Values estimated by a neural network for real and hypothetical materials:

crystal, symmetry, system, theory, remark, result
AgLaCaSeS2, "R3m, #160", -, ML-r²SCAN with spin–orbit coupling, -, hole-band spin splitting 0.02 meV
Hf5Ge2, "C2/c, #15", -, ML-r²SCAN, -, ε2^inter(5 eV) 9.7
Cd3AuBa2, "Pmm2, #25", -, ML-r²SCAN, -, spin-orbit-corrected cohesive energy E_coh 2.28 eV/atom
ZnTi3Sr6Ge4TeO24, "P4/mmm, #123", -, ML-r²SCAN shifted to the HSE06 gap, -, n(E ⊥ c) at 589 nm 2.12
V3Na2Ba3CsS12, "P2_1/m, #11", -, ML-r²SCAN+rVV10, -, electron density-of-states effective mass 4.2 m_0
AgCrThSe4, Fddd, -, ML-r²SCAN, -, largest on-site spin moment (sphere-integrated) 2.98 Bohr magnetons
Ca3Sr5Sc4, "P-1, #2", -, ML-r²SCAN, -, crystal density 2.44 g/cm^3
Li2RbAs, "P-31m, #162", -, ML-r²SCAN with spin–orbit coupling, -, hole-band spin splitting 0.00 meV
Pd2CoS2, "Ibam, #72", -, ML-r²SCAN, -, spectral reflectance R(λ) at 550 nm 53.0 %
PdRh4Zr3, "P4/mmm, #123", -, ML-r²SCAN, -, minimum plasma frequency 2.92 eV
amorphous Zn51Ag49 oxide, -, -, ML-r²SCAN with HSE06's shift, a learned potential made the glass; this method failed a lab check, real part of the refractive index at 633 nm 2.320
InNbTiB3, "P-3m1, #164", -, ML-r²SCAN, -, crystal density 6.68 g/cm^3
HfTe7Se8O32, "P1, #1", -, ML-r²SCAN and HSE06, -, total intensity of the IR-active modes 23503 km/mol
P4_2/mnm SnO2(100) deposited on Cmcm CaPtO3(110), -, -, ML-r²SCAN+rVV10, -, shortest film–substrate distance 1.99 Å
Ba2ThScNi3Zn, Pmm2, -, ML-r²SCAN, -, crystal density 6.40 g/cm^3
Ag2FeF5, P4/ncc, (001) surface, ML-r²SCAN, -, scalar surface stress ½ Tr f (positive if tensile) -0.19 N/m